monoclinic K2U2ScSe6 in C2/m was studied in ML-r²SCAN+rVV10, where its degree of spin polarisation at the Fermi energy equals 100 %.
Within ML-DFT (r2SCAN), rhombohedral Li2SrMg(PS4)2 in R3 is found to have an αel of 38 Å³ per formula unit.